Rough figures, taken from calculations and perturbed at random.

This section concerns Ti_i migration in ZnO (q = +4) (remark: In r2SCAN a form with the displaced host atom further from the guest, or the host further rearranged, lies up to 0.5 eV below the lowest compact form), whose upper bound on the migration barrier (in all three dimensions) in approximate r2SCAN is 1.38 eV.
Note that the approximate r2SCAN upper bound on the migration barrier (in all three dimensions) for Pd migration by the interstitial mechanism in YF3 (Pnma, orthorhombic, charge +2, unpaired electrons: 2) (remark: If the spin changes on the way, to 0 unpaired electrons, the barrier in HSE06 could be as low as 1.63 eV) is about 1.98 eV.
This section concerns Si-vacancy-assisted migration of Si-site B in 4H-SiC (q = -2, unpaired electrons: 3), whose upper bound on the migration barrier (in all three dimensions) in approximate r2SCAN is about 4.5 eV.
If you need the upper bound on the migration barrier (in all three dimensions) for Fe migration by the interstitial mechanism in GaN (P63mc, wurtzite, charge +2, unpaired electrons: 4), approximate r2SCAN gives 1.76 eV.
The upper bound on the migration barrier (in all three dimensions) that approximate r2SCAN assigns to O_i migration in Ru is 1.5 eV.
Approximate r2SCAN predicts the upper bound on the migration barrier (in all three dimensions) for W_i migration in rutile GeO2 (q = +6) (remark: r2SCAN's barrier changed by -0.87 eV from the smaller supercell to the larger, so it may not be converged in the cell's size; In r2SCAN a form with the displaced host atom further from the guest, or the host further rearranged, lies up to 0.9 eV below the lowest compact form) to be 1.52 eV.
Next is F_i migration in tetragonal SnO (q = -1), where approximate r2SCAN puts the upper bound on the migration barrier (in all three dimensions) at 1.41 eV.
For the upper bound on the migration barrier (in all three dimensions) for Br_i migration in rutile SnO2 (q = -1) (remark: In r2SCAN a form with the displaced host atom further from the guest, or the host further rearranged, lies up to 0.5 eV below the lowest compact form), the approximate r2SCAN value is 0.10 eV.
Result for Ga_i migration in monoclinic ZrO2 (q = +1), approximate r2SCAN level, upper bound on the migration barrier (in all three dimensions): about 2.6 eV.
The upper bound on the migration barrier (in all three dimensions) that approximate r2SCAN assigns to Si_i migration in rhombohedral YOF (q = 0) (remark: In r2SCAN a form with the displaced host atom further from the guest, or the host further rearranged, lies up to 0.4 eV below the lowest compact form; In r2SCAN the search met a form with two or more host atoms on other elements' sites, 1.7 eV under the path's top) is about 1.19 eV.
